# Values estimated by a neural network for possibly hypothetical materials (not calculations)

VCr3 (Cmcm), (100) surface by ML-PBEsol → electron work function 4.67 eV
Cu3Au(111)/1L PtS2 junction by ML-r²SCAN+rVV10 → unrelaxed work of adhesion 1.12 J/m2
Fr4CdAs2 (R-3m, no. 166) by ML-r²SCAN+rVV10 → CBM effective mass 0.202 mₑ
BaSr2MgRu (P4/mmm, no. 123) by ML-r2SCAN → unscreened plasma frequency 2.87 eV
CrPN3 (Pnma, no. 62), (201)-oriented surface, from the bulk band edges by ML-r²SCAN+rVV10 → ionization energy 5.43 eV
NaLiHfMgGe2 (P-4m2, no. 115), (001)-oriented surface by an ML model of the study of adsorption in HSE06+D4 (starting from r²SCAN's structures) → CO adsorption energy (HSE06+D4) -0.59 eV
BiOsCrO7 (P2_1, no. 4), (001)-oriented surface by ML-r2SCAN → ionization energy 6.55 eV
amorphous Si12As18Te57Se13 (at.%) by ML-HSE06 (remark: a learned potential made the glass) → estimated electronic gap not counting tail states 1.55 eV
SiGe covered by Al0.7Mg0.3O1.35 by ML-r²SCAN with hybrid band edges (remark: a learned potential made the glass; this method failed a lab check) → conduction band offset (insulator relative to the semiconductor) 2.06 eV
C6H3Cl2OTl (P21/c), N on O's site by ML-DD-RSH-CAM (remark: further charges may be stable) → charge-state transition level (0/−) referenced to the VBM 2.48 eV
Al2O3/Bi3Tc interface by ML-r2SCAN (remark: a learned potential made the glass; this method failed a lab check) → EWF 4.28 eV
Ti2IBrCl4 (P-1, no. 2) by ML-r²SCAN+U+rVV10 → CBM effective mass 8.5 mₑ
amorphous (Ga2O3)0.83(Y2O3)0.17 by ML-r2SCAN (remark: a learned potential made the glass) → dielectric constant κ (static) 12.5
V4Co5Ge5 (I-4, no. 82) by ML-HSE06 → ε_∞ 22.9
amorphous (Ta2O5)0.57(La2O3)0.43 by ML-r²SCAN with HSE06's shift (remark: a learned potential made the glass; this method failed a lab check) → estimated E_Tauc 5.03 eV
ScGa2Ag3P2Se6S4 (P-1, no. 2) by ML-r²SCAN and r²SCAN+rVV10 → static ε_r 9.9